Surrogate-model predictions (not calculations)

At the ML-r2SCAN level, Ra<sub>2</sub>NH [No. 166] shows a vibrational energy at 0 K of 41.3 meV per atom.
At the ML-r2SCAN level, Ni4B [I41/amd] shows a lowest free-carrier plasma energy of 3.43 eV.